Estimates from a network trained on simulations for real and hypothetical materials

| crystal | symmetry | case | functional | remark | result |
|---|---|---|---|---|---|
| silver(001) deposited on indium tantalate (010) | - | - | ML-r2SCAN+rVV10 with HSE06 band edges | - | Schottky barrier height for electrons 2.09 eV |
| tetragonal ZnF₂ | P4₂/mnm, #136 | - | ML-DFT (r2SCAN) | - | average LTC at 300 K excluding isotope scattering, from r2SCAN Boltzmann transport calculations 8.1 W/m-K |
| ZrNi₂Ga/cadmium sulfide (0001) stack | - | - | ML-DFT (r2SCAN) | - | areal energy density of the interface -0.76 J/m^2 |
| orthorhombic Sc₂Mo₃O₁₂ | - | F incorporated on the O sublattice (F_O) | ML-r2SCAN with HSE06 band edges | further charges may be stable | E(+/0) - E_VBM 4.07 eV |
| rhombohedral Lu₃AuO₆ | R3̄, #148 | (415̄0) facet | ML-r2SCAN+rVV10 | - | ionization potential 5.37 eV |
| orthorhombic CsSnP | Pnma, #62 | (100) facet | ML-DFT (r2SCAN) | - | ionization potential 2.88 eV |
| L21 Co₂FeAl(100) grown on hexagonal AuSn(101̄0), fit 2 | - | - | ML-r2SCAN+rVV10 | this method failed a lab check | interfacial work of separation 2.82 J/m^2 |
| monoclinic Na₈Ba₈Nb₈TeS₃₁ | Pm, #6 | - | ML-HSEsol | - | predicted energy gap 2.61 eV |
| Al2SbAs | P-4m2 | interstitial B | an ML model of the study of a defect (r2SCAN+rVV10, against HSE06's band edges) | further charges may be stable | defect formation energy E_f (E_F at midgap, most favorable chemical potentials) 3.75 eV |
| rhombohedral GaSiO | R3̄m, #166 | (0001) facet | ML-DFT (r2SCAN) | - | surface energy γ 0.23 J/m^2 |
| Fm-3m ScSb(100) on C2/c SrGa4O7(110) | - | - | ML-r2SCAN+rVV10 with HSE06 band edges | this method failed a lab check | Schottky barrier height for electrons 0.46 eV |
| orthorhombic ordered Rb₁.₅Cs₀.₅O | Ibam, #72 | Ba incorporated on the Rb sublattice (Ba_Rb) | ML-hybrid DFT (HSE06) | further charges may be stable | E(+/0) - E_VBM 2.32 eV |